Surrogate-model predictions

According to estimated HSE06, an antimony atom occupying a germanium site beside gallium on the germanium site in alpha-Ge has a defect-pair binding energy for Ga_Ge(-1) + Sb_Ge(+1) → Ga_Ge–Sb_Ge(0) of 0.44 eV.
At the ML-HSE06 level, an Al atom occupying a Si site next to Ge replacing a C atom in 4H-SiC shows a binding energy of the neutral pair of 0.89 eV.